amorphous Co75B12Zr8Pd5 was studied in ML-r2SCAN meta-GGA (remark: a learned potential made the glass), where its density equals 8.51 g/cm³.